Estimates for ideal, clean interfaces

Ti₃B₄(001) on top of CuInS₂(101)
functional: ML-predicted r²SCAN+rVV10
remark: this method failed a lab check: work of separation
interfacial work of separation: 2.1 J/m2

Pd₃S(001) on top of TiW(111) [bcc (111)]
functional: ML-predicted r²SCAN+rVV10
interfacial work of separation: 5.07 J/m2

Cmcm LaRh(010) on Cmcm V2B3(111)
functional: ML-predicted r²SCAN+rVV10
interfacial work of separation: 2.47 J/m2

Sr(101̄0) on top of RbHoSe₂(0001)
functional: ML-predicted r²SCAN+rVV10
remark: this method failed a lab check: work of separation
interfacial work of separation: 0.82 J/m2